Machine-learning estimates, not calculations

| compound | functional | ideal work of separation [J m-2] |
|---|---|---|
| trigonal BaMg₂Bi₂ (0001) with a cubic Li₂Se (110) overlayer | ML-estimated r2SCAN+rVV10 | 0.7 |
| cubic TlBr (110) with an orthorhombic LaInO₃ (100) overlayer | ML-estimated r2SCAN+rVV10 | 0.8 |